Estimated by a model fitted to DFT

Crystal	Space group	System	Method	Remark	Result
m-HfO2	-	complex of fluorine substituting for oxygen and phosphorus substituting for oxygen	ML-HSE06	shallow levels aren't counted	position of the +2/0 level above the VBM 2.26 eV
α-Al2O3	-	C on O's site next to interstitial Fe	estimated HSE06	-	binding energy (positive if they attract) (C_O(+6) + Fe_i(+2) → C_O–Fe_i(+8)) -2.71 eV
4H-silicon carbide	P63mc	substitutional vanadium on the Si site adjacent to substitutional Ru on the C site	ML-estimated HSE06	-	E_b ((Ru_C-vanadium_Si)••• from Ru_C•• + vanadium_Si•, isolated defects minus complex) 1.34 eV
β-Ga2O3	-	single Co interstitial with a single Cl interstitial as its nearest neighbour	ML-estimated HSE06	-	binding energy of the +3 complex -0.55 eV
gallium arsenide	-	complex formed by vanadium at an interstitial site and Na at an interstitial site	ML-HSE06	-	binding energy (positive if they attract) (Na_i(+1) + vanadium_i(+1) → Na_i–vanadium_i(+2)) -0.07 eV
wurtzite GaN	P63mc	vacant Ga site next to Si substituting for Ga	ML-predicted HSE06	-	binding energy (positive if they attract) (Fermi level at mid-gap) 1 eV
HfZrO4	Pc	vacant Zr site in the first coordination shell of interstitial Li, an ordered alloy	ML-predicted HSE06	-	association energy for v_Zr(-2) + Li_i(+1) → v_Zr–Li_i(-1) 2.3 eV
monoclinic ZrO2	P21/c	Si_Zr-W_Zr complex	ML-HSE06	-	binding energy of the -3 complex -0.26 eV
SiGe	F-43m	+2 state of interstitial Co atoms, ordered zinc-blende	surrogate r2SCAN	-	migration energy 0.61 eV
2H-MoS2	P63/mmc	1NN complex of the Li interstitial with Al substituting for Mo	estimated HSE06	-	E_B (neutral) 2.01 eV
bixbyite In2O3	-	C_O + V_O complex in the 0 charge state	ML-predicted HSE06	-	diffusion barrier 2.05 eV
diamond cubic Si	Fd-3m	Na atom at an interstitial site next to a Si atom at an interstitial site	ML-HSE06	-	equilibrium binding energy at the conduction band's bottom 1.23 eV